Machine-learning estimates for materials that may not exist (not simulated directly).

an ML model of a dielectric-dependent hybrid + spin-orbit coupling run on LaGaO3/AgNbO3 on SrTiO3(001) (remark: this method failed a lab check) finished: valence-band offset (LaGaO3 minus AgNbO3) = -0.98 eV